A fitted model's guesses for known or invented materials (not calculations):

[ML-r2SCAN+rVV10] FePb2Cu (space group I4/mmm): magnetisation = 0.065 T
[ML-DFT (r2SCAN)] TiNbCr3Ru2 (space group #4): magnetisation = 0.022 T
[ML-r2SCAN+rVV10] Gd2SBi4 (space group P-4m2): magnetisation = 0.000 T
[ML-r2SCAN+U] Rb4AgPu3O12 (space group #12): magnetisation = 0.146 T
[ML-r2SCAN+rVV10] CuPtTe4 (space group P2/m): magnetisation = 0.020 T
[ML-DFT (r2SCAN)] Eu9Gd6B10O50 (space group C2/m): magnetisation = 0.760 T
[ML-r2SCAN+U] RuP3O8 (space group #10): magnetisation = 0.020 T
[ML-DFT (r2SCAN)] Sc2CuTiO6 (space group #73): magnetisation = 0.003 T
[ML-r2SCAN+U] La3CeO6 (space group #148): magnetisation = 0.064 T
[ML-DFT (r2SCAN)] TaMn2AlC (space group #63): magnetisation = 0.002 T
[ML-DFT (r2SCAN)] Mn3Co9Cd8In (space group #6): magnetisation = 0.849 T
[ML-DFT (r2SCAN)] Fe14CoPd (space group #65): magnetisation = 2.370 T
[ML-DFT (PBEsol)] Sc6Ta3CuBi2Ru5 (space group P-62m): magnetisation = 0.023 T
[ML-DFT (r2SCAN)] Ca3Gd2Y3Pd30Rh6 (space group Pmmm): magnetisation = 0.235 T
[ML-DFT (r2SCAN)] Al18VB3Rh2 (space group #181): magnetisation = 0.014 T
[ML-r2SCAN+U] NiV2(NH3)2O6 (space group Pnma): magnetisation = 0.060 T